## KBa₂SnBiH₂(CN₂) (P3m1)
ML-HSE06 hybrid DFT results
predicted band gap with spin-orbit coupling: 1.34 eV

## O6 P2 Sr1 (P3̄1m)
ML-r2SCAN meta-GGA results
elastic constant (C33): 167 GPa